crystal; symmetry; functional; result
BaCa6O(VO4)4; R-3m; ML-r2SCAN; K0 88 GPa
wurtz-stannite Ag2CdSnS4; -; ML-r2SCAN+rVV10; shear modulus G 13 GPa